compound & space group & case & method & remark & result \\
\hline
2L-Nb$_5$P$_2$Cl$_4$ & - & - & ML-r2SCAN+rVV10 & this method failed a lab check & energy per unit area required to separate the layers 0.297 J/m^2 \\
tetragonal K$_2$La$_2$Zr$_3$O$_{10}$ & I4/mmm & - & ML-r²SCAN & - & ε$_∞$ 3.93 \\
hexagonal CePtIn & P$\bar{6}$2m & (10$\bar{1}$1) slab & ML-r²SCAN & - & specific surface energy 1.18 J/m^2 \\
cubic Li$_3$NbO$_4$ & I$\bar{4}$3m & - & ML-r2SCAN+rVV10 & - & static dielectric constant 17.2 \\
C12H12CdN12 & P4/nmm & Nb on H's site & ML-r2SCAN with HSE06 band edges & further charges may be stable & (0/-) defect level above the top of the valence band 3.79 eV \\
cubic LaMgAgZn & F$\bar{4}$3m & neutral lanthanum monovacancy (V$_{\mathrm{La}}$), La-rich & ML-GGA-PBEsol & - & formation enthalpy 1.93 eV \\
LaZnSbO & P4/nmm & temperature: 300 & ML-r²SCAN & - & direction-averaged phonon thermal conductivity of the isotopically pure crystal at 300 K from the Boltzmann transport equation with r2SCAN 3.5 W/(m K) \\
La2YAgS5 & Pm & (20-1) surface & an ML model of the study of adsorption in HSE06+D4 (starting from r2SCAN+rVV10's structures) & - & HSE06-D4 adsorption energy of CO -0.61 eV \\
Tl2GeO3 & P-1 & (111) surface & an ML model of the study of adsorption in HSE06 (starting from r2SCAN's structures) & - & ΔE_H* (HSE06) 0.53 eV \\
monoclinic ordered AgIn$_{0.5}$Ga$_{0.5}$OSe & C2 & hydrogen interstitial (H$_{\mathrm{i}}$) & an ML model of the study of a defect (r2SCAN+rVV10, against HSE06's band edges) & further charges may be stable & defect formation energy E$_f$ (E$_F$ at midgap, most favorable chemical potentials) 0.57 eV \\
rhombohedral Bi & R$\bar{3}$m & dilute-limit Ba incorporation & ML-r2SCAN+rVV10 & - & solution energy referenced to the solute's elemental chemical potential -1.31 eV \\
amorphous Ti$_{50}$Sn$_{16}$S$_{34}$ & - & - & ML-r²SCAN & a learned potential made the glass & low-frequency dielectric constant 22.2 \\
C3Au10Cl5Hg2Br & P-1 & - & ML-r2SCAN+rVV10 & - & E$_f$ -0.10 eV per atom \\
AlGaN$_2$(10$\bar{1}$0) with a VPt$_3$ overlayer & - & - & ML-r2SCAN with HSE06 band edges & this method failed a lab check & electron barrier height 1.85 eV \\
orthorhombic ordered Ba$_{0.5}$Sr$_{0.5}$GaO$_2$ & Ima2 & - & ML-r²SCAN & - & clamped-ion permittivity ε$_∞$ computed with the r2SCAN functional 4.23 \\
Zn(0001)/CaWO$_4$(001) (scheelite type) & - & - & ML-r2SCAN+rVV10 with HSE06 band edges & - & electron barrier height 1.05 eV \\
cubic K$_2$Se(111)/cubic PbS(100) interface & - & - & ML-r2SCAN+rVV10 with HSE06 band edges & - & E$_v$(film) - E$_v$(substrate) -0.91 eV \\
cubic LaZn$_2$ & Fd$\bar{3}$m & Zn/La site exchange, charge: 0 & ML-r²SCAN & - & swap energy ΔE$_{swap}$ for two nearby atoms 1.86 eV \\
RbScAs2O7 & P21/c & - & ML-r²SCAN & - & clamped-ion permittivity ε$_∞$ computed with the r2SCAN functional 2.86 \\
monoclinic RaW$_3$O$_{10}$ & P2$_1$/c & niobium replacing tungsten (Nb$_{\mathrm{W}}$) & an ML model of the study of a defect (r2SCAN+rVV10, against HSE06's band edges, with one trapped carrier's self-interaction removed) & further charges may be stable & defect formation energy E$_f$ (E$_F$ at midgap, most favorable chemical potentials) 1.24 eV \\
rhombohedral Sr$_2$AgP & R$\bar{3}$m & Sr/Ag site exchange, charge: 0 & ML-r²SCAN & - & swap energy ΔE$_{swap}$ for two nearby atoms 2.05 eV \\
amorphous Ge$_7$As$_{52}$Sb$_{18}$Te$_{23}$ & - & - & ML-r2SCAN+D3 & a learned potential made the glass & estimated band gap excluding tail states 1.07 eV \\
Sn(100) on Y2Si2O7(111) (thortveitite structure) & - & - & ML-r2SCAN+rVV10 & this method failed a lab check & reversible work per unit area to separate the interface into two free surfaces 0.49 J/m^2 \\
cubic ScRhCuIn & F$\bar{4}$3m & - & ML-r²SCAN & - & compression modulus 133 GPa \\